crystal, space group, method, electronic part of the relative permittivity (ε_el)
CsRbNb6O16, P21/c, ML-DFT-HSE06, 3.97
BiRb3S3, P213, ML-r²SCAN and r²SCAN+rVV10, 3.74